A fitted model's guesses for real and hypothetical materials

a-Al<sub>0.55</sub>Si<sub>0.45</sub>O<sub>1.342</sub>N<sub>0.256</sub>
functional: ML-r²SCAN+rVV10
remark: a learned potential made the glass
Young's modulus: 132 GPa